Estimates, from a fitted model

For each compound: ML-estimated Debye temperature θ_D [kelvin]; ML-estimated melting temperature [kelvin]; ML-estimated compression modulus [GPa]; ML-estimated thermal conductivity [W/(m K)]; ML-estimated CTE [ppm/K]
Ti1.97Zn0.03CS: 742, 2600, 188, 25, 10
TaAgP: 280, 1700, 152, 5.5, 10
CoGa8Sc2: 354, 1200, 90, 36, 16
Rh1.0692Ir0.0108Si: 470, 1900, 208, 5.1, 11
Ir2V3: 387, 2000, 261, 12, 8
ZrCoAs: 440, 2000, 166, 7.8, 10
LaHf2: 177, 1800, 63, 10, 7.2
Cu0.09Ag0.01GeSe2: 189, 890, 24.0, 1.6, 11
SmAgGe (space group P-62m): 305, 1700, 89, 1.9, 14
Co2Si9Yb: 537, 1400, 133, 9, 10
Pd5AgSi: 284, 1400, 167, 49, 13
Sc1.96Y0.04Se3: 295, 1800, 57, 2.2, 12
TeW: 151, 1600, 42.9, 6.3, 8
Au0.32Pt0.68Te2: 192, 1200, 60, 2.1, 13
Eu2Re3Si5 (space group P4/mnc): 299, 1900, 138, 4.6, 10